Estimated by a model fitted to DFT

- cubic Laves phase YRh₂(100)/monoclinic AlGa₃N₄(010) [wurtzite (11-20)]: ML-r2SCAN+rVV10 (remark: this method failed a lab check: work of separation) work of separation per unit area 2.48 J/m²
- tetragonal ZnGa₂S₄(100)/cubic MnS(100): ML-r2SCAN+rVV10 work of separation per unit area 0.34 J/m²
- body-centered cubic Na(110)/hexagonal MoP(10-10): ML-r2SCAN+rVV10 work of separation per unit area 1.71 J/m²
- orthorhombic Ni₃B(010)/cubic AuZn(110): ML-r2SCAN+rVV10 work of separation per unit area 3.76 J/m²
- I41/amd Mo2N(101) on P-4m2 HgCdTe2(100) [zincblende (110)]: ML-r2SCAN+rVV10 (remark: this method failed a lab check: work of separation) work of separation per unit area 2.19 J/m²
- Pbam Y4C5(110) on Pm-3m RuAl(110): ML-r2SCAN+rVV10 work of separation per unit area 2.96 J/m²
- F-43m GaAs(100) on Cmc21 Ca3Ti2O7(100): ML-r2SCAN+rVV10 work of separation per unit area 1.24 J/m²
- hexagonal Tc(0001)/trigonal TiSe₂(0001): ML-r2SCAN+rVV10 work of separation per unit area 1.65 J/m²
- orthorhombic P₂O₅(100)/tetragonal Ba₂HfS₄(001): ML-r2SCAN+rVV10 work of separation per unit area 0.34 J/m²
- trigonal La₂O₂Se(01-11)/triclinic HfZrO₄(101) [baddeleyite (-101)]: ML-r2SCAN+rVV10 work of separation per unit area 1.47 J/m²
- P-3m1 PtS2(0001) on F-43m ScPdSb(110): ML-r2SCAN+rVV10 work of separation per unit area 1.07 J/m²
- hexagonal Be(10-10)/cubic HfO₂(111): ML-r2SCAN+rVV10 (remark: this method failed a lab check: work of separation) work of separation per unit area 0.97 J/m²
- rock salt-structured ZrC(001) covered by CuAu(101): ML-r2SCAN+rVV10 (remark: this method has passed no lab check, and failed one on pairs that react) interface separation energy 2.13 J/m²
- Fm-3m Ag(100) on I4/mcm Co2B(110): ML-r2SCAN+rVV10 work of separation per unit area 2.86 J/m²
- Cmcm ZrGe2(001) on Fm-3m LuS(100): ML-r2SCAN+rVV10 work of separation per unit area 1.78 J/m²
- hexagonal MnSb(10-11)/tetragonal K₂MgH₄(001): ML-r2SCAN+rVV10 (remark: this method failed a lab check: work of separation) work of separation per unit area 0.48 J/m²